ML-HSE06 gives thallium strontium ruthenium oxide (TlSr2RuO6) (P21/c, no. 14) a high-frequency dielectric constant ε∞ of 5.7.

ML-r2SCAN predicts that Mn10CdGa4Se6S20 (P1, no. 1) has a high-frequency dielectric constant ε∞ of 10.

ML-r2SCAN gives hafnium magnesium titanium oxide (Hf7MgTi7O25) (C2/c, no. 15) a high-frequency dielectric constant ε∞ (r2SCAN) of 5.4.

ML-r2SCAN predicts that lead titanium oxide (Pb2Ti3O8) (Cm, no. 8) has a high-frequency dielectric constant ε∞ (r2SCAN) of 6.1.

ML-HSE06 predicts that Zr4O5N2 (Amm2) has a high-frequency dielectric constant ε∞ of 5.4.

ML-HSE06 predicts that Sr4Ti6Ga3P9O43 (R-3) has a high-frequency dielectric constant ε∞ of 3.3.

ML-HSE06 gives Sr3TeO6 (tristrontium tellurate) (Cc, no. 9) a high-frequency dielectric constant ε∞ of 3.2.

ML-r2SCAN gives lithium calcium tin telluride (Li2CaSn2Te4) (R-3m, no. 166) a high-frequency dielectric constant ε∞ (r2SCAN) of 10.